# Surrogate-model predictions for possibly hypothetical materials (not calculations)

ML-HSE06 with spin–orbit coupling run on In0.0625Al0.875Ga0.0625As/In0.625Al0.375P on GaAs(110) (remark: this method failed a lab check) finished: hole barrier from the first layer into the second = 0.16 eV
ML-r²SCAN run on GaAl5 (P63/mmc), (0001) surface finished: work function = 4.16 eV
ML-r2SCAN+rVV10, quasi-harmonic to first order run on monoclinic La2MnZrS6 (C2/m, monoclinic) finished: mean linear thermal expansion at 300 K by r2SCAN = 11.1 10⁻⁶/K
ML-r2SCAN+U run on triclinic Li3Al3(PO4)4 (P1, triclinic) finished: energy of formation = -2.83 eV/atom
ML-r2SCAN and r2SCAN+rVV10 run on orthorhombic gallium sesquitelluride (Imm2, orthorhombic) finished: static permittivity = 12.7
ML-r²SCAN run on Rh2SnSi (P21/c) finished: shear modulus = 66 GPa
ML-r2SCAN+rVV10 run on non-crystalline C:H (11 at.% H, density 3.434 g/cm³) (remark: a learned potential made the glass) finished: formation energy = 0.52 eV/atom
ML-r2SCAN+rVV10 run on TiSe(10-10) [P63/mmc]/TmTl(100) [Pm-3m] junction, coincidence cell 3 (remark: this method failed a lab check) finished: work of separation = 2.25 J/m²
ML-r2SCAN with HSE06 band edges run on monoclinic ZnMo2O7 (P21, monoclinic), interstitial Na (Na_i), at the defect's most favorable μ limit (remark: further charges may be stable) finished: formation energy with Fermi level in mid gap = -0.08 eV
ML-r2SCAN+rVV10 run on BaF2(111) [Fm-3m]/TiO2(100) [P42/mnm] junction (remark: this method failed a lab check) finished: work of separation = 0.67 J/m²
ML-r2SCAN and PBEsol+U run on orthorhombic SrGaS3 (Pbca, orthorhombic) finished: static permittivity = 10.8
ML-r2SCAN+rVV10 run on C(110) [Fd-3m]/BaAl2O4(0001) [P6322] junction (remark: this method failed a lab check) finished: work of separation = 1.40 J/m²
ML-r2SCAN+rVV10 with HSE06 band edges run on Y(0001)/TiO2-ended SrTiO3(001) stack finished: electron barrier = -0.06 eV
an ML model of the study of a defect (r2SCAN+rVV10, against HSE06's band edges) run on trigonal TmCu3I6 (P-31m, trigonal), interstitial H (H_i) (remark: further charges may be stable) finished: defect's formation energy in mid-gap, under the growth that favours it = 1.30 eV
ML-r²SCAN run on orthorhombic Al3RuB7 (Cmcm, orthorhombic) finished: plasma frequency = 2.79 eV
ML-r2SCAN+rVV10 with HSE06 band edges run on Cd(0001)/CaF2(110) stack finished: electron barrier = 4.03 eV